## ZnAl2O4(110) [Fd-3m] covered by MnAl(201) [P4/mmm]
ML-r2SCAN+rVV10 with HSE06 band edges results
remark: this method failed a lab check
electron barrier: 2.27 eV

## strontium (Sr) (space group P6/mmm, #191), Fe at infinite dilution
ML-r²SCAN results
heat of solution from its element: 1.55 eV